Surrogate-model predictions

{"formula": "argutite (GeO2)", "case": "Te-on-O substitution adjacent to a vacant O site", "xc": "surrogate HSE06", "binding energy for E_F pinned at the valence band's top [eV]": -0.86}
{"formula": "InGaZnO4", "sg": "P2/m", "case": "tungsten atom occupying a zinc site beside potassium replacing a zinc atom, an ordered alloy", "xc": "ML-estimated HSE06", "reaction energy gain for K_Zn(-1) + W_Zn(+1) → K_Zn–W_Zn(0) [eV]": 0.39}
{"formula": "monoclinic HfO2", "case": "first-neighbour pair formed by La substituting for Hf and Li occupying one Hf site", "xc": "estimated HSE06", "binding energy (positive if they attract) (La_Hf(0) + Li_Hf(0) → La_Hf–Li_Hf(0)) [eV]": 1.52}
{"formula": "zircon-type ZrSiO4", "case": "Sb_Zr-Sn_Zr pair", "xc": "ML-predicted HSE06", "binding energy (attraction positive) for Sb_Zr(-1) + Sn_Zr(-2) → Sb_Zr–Sn_Zr(-3) [eV]": -0.27}